All results below come from a machine-learned surrogate that estimates what the named method would give; none is a calculation or measurement. Some random noise has been added.

The pair binding energy (energy of the isolated neutral defects minus that of the neutral pair) obtained with ML-estimated HSE06 for In occupying one Be site with a single Pt atom replacing Be as its nearest neighbour in BeO (P63mc) is 1.10 eV.
In the case of an interstitial Al atom sitting between the La2Ni3 film and the Ge(110) surface (remark: an idealized interface), the segregation energy per atom (most stable interface position minus a position inside the semiconductor) from ML-estimated r2SCAN is -2.9 eV.
Method: ML-estimated r2SCAN; property: relaxed interfacial work of separation; structure: the In(101)/Ti-ended Ti5Si3(0001) (Mn5Si3 structure) boundary decorated with 0.81 ML of Zr (remark: not checked against measurements); value: 2.4 J/m2.
When substitutional Pt on the Si site as a nearest neighbour of the Hf_i defect in SiGe is treated with ML-estimated HSE06, the association energy (energy released on pairing, with all species neutral) is 1.98 eV.
What does ML-estimated HSE06 give for the pair dissociation energy (energy needed to split the neutral pair into isolated neutral defects) of a defect pair in silicon with Ba occupying one Si site next to one C atom in an interstitial position? 1.8 eV.
Going by ML-estimated HSE06, the defect-pair binding energy (all species neutral, positive for attraction) for a single Au atom replacing Ge and an extra H atom between lattice sites side by side in germanium should be 1.1 eV.
Note that the ML-estimated r2SCAN segregation energy per dopant atom for a substitutional Sn atom at the SiGe(001) face beneath a layer of Ir2Si (Co2Si type) (remark: an idealized interface) is -0.20 eV.
In the ML-estimated HSE06 description of Mg substituting for Ge adjacent to As occupying one Ge site in SiGe, ordered as zinc blende (the real alloy is random), the neutral-state binding energy is about 1.7 eV.
The ML-estimated HSE06 number for the attachment energy (one extra neutral interstitial joining a neutral cluster, positive if bound) of a cluster of three Sb substituted next to a vacancy in silicon with Au at an interstitial site attached is 3.30 eV.
